Surrogate-model predictions

Task: estimate the estimated HSE06 result for Hf on Ga's site next to In on Ga's site in wurtzite GaN.
Answer: binding energy (attraction positive) for Hf_Ga(+1) + In_Ga(0) → Hf_Ga–In_Ga(+1) 0.02 eV

Q: What does surrogate HSE06 give for a complex of substitutional C on the S sublattice and a Cr_i interstitial in 2H-MoS2?
A: The binding energy of the complex formed via C_S(-1) + Cr_i(+2) → C_S–Cr_i(+1) is 1.84 eV.

Task: estimate the surrogate HSE06 result for Al on In's site next to Mo on In's site in cubic In2O3.
Answer: charge-conserving binding energy for Al_In(0) + Mo_In(+2) → Al_In–Mo_In(+2) 0.13 eV

Q: What does surrogate HSE06 give for a Cu_i interstitial paired with an extra, interstitial Fe atom in α-quartz SiO2?
A: The binding energy associated with Cu_i(+2) + Fe_i(+2) → Cu_i–Fe_i(+4) is -2.57 eV.

Q: What does ML-HSE06 give for a Ge atom occupying a Ca site paired with Na replacing a Ca atom in fluorite CaF2?
A: The binding energy of the -1 complex is 0.15 eV.

Task: estimate the estimated HSE06 result for a single As atom replacing C with Be on the C sublattice as its nearest neighbour in 4H-SiC [P63mc].
Answer: binding energy for E_F pinned at mid-gap 0.95 eV

Task: estimate the ML-HSE06 result for Zn on Si's site next to interstitial Cl in diamond cubic Si [Fd-3m].
Answer: neutral binding energy 2.12 eV

Q: What does estimated HSE06 give for Li on Y's site next to interstitial Fe in bixbyite Y2O3?
A: The energy released by the reaction Li_Y(-2) + Fe_i(0) → Li_Y–Fe_i(-2) is 0.53 eV.

Q: What does estimated HSE06 give for substitutional P on the Ge site with Pt occupying one Ge site as its nearest neighbour in zinc-blende SiGe (an ordered alloy)?
A: The binding energy (positive if they attract) (P_Ge(+1) + Pt_Ge(-1) → P_Ge–Pt_Ge(0)) is 0.4 eV.

Task: estimate the ML-predicted HSE06 result for one Cu atom in an interstitial position with the V_Ge defect as its nearest neighbour in diamond-cubic Ge [Fd-3m].
Answer: complex binding energy, v_Ge(-2) + Cu_i(+1) → v_Ge–Cu_i(-1) 1.35 eV

Q: What does ML-predicted HSE06 give for the As_In-N_P complex in zinc-blende InP?
A: The energy lowering upon pairing, As_In(+2) + N_P(0) → As_In–N_P(+2) is -0.08 eV.

Q: What does surrogate HSE06 give for a nearest-neighbor pair of a chlorine interstitial and sodium substituting for silicon in zircon, ZrSiO4?
A: The pair binding energy for a Fermi level at the valence band's top is 0.59 eV.